{"compound": "ScGa7N8", "space_group": "Cm", "system": "N-site vacancy", "method": "ML-DD-RSH-CAM", "remark": "further charges may be stable", "transition level ε(+/0) measured from the VBM [eV]": 3.31}